Estimates for ideal, clean interfaces

Crystal & Method & Interface separation energy [J m⁻²] \\
\hline
Os(0001) [P6$_3$/mmc]/PtTe(0001) [R$\bar{3}$m] interface & ML-estimated r2SCAN+rVV10 & 1.9 \\
P21/c PrCuS2(001) on Fm-3m Li3Sb(110) & ML-estimated r2SCAN+rVV10 & 0.8 \\
P-3m1 PtSe2(0001) on I41/amd Sn(110) & ML-estimated r2SCAN+rVV10 & 0.5 \\
Cmcm TaB(111) on Fm-3m Co(111) & ML-estimated r2SCAN+rVV10 & 4.6 \\